Properties predicted by machine learning for known or invented materials (not calculations)

| formula | space group | functional | −ε′/ε″ (633 nm) |
|---|---|---|---|
| FeAuIn2 | P-3m1 | ML-r2SCAN meta-GGA | 0.34 |
| Y2NiPt2 | Immm, orthorhombic | ML-r2SCAN meta-GGA | 0.13 |